Compound	Functional	Mass density [g/cm3]
amorphous Si90Al8Y2 oxide	an ML model of a learned potential	2.25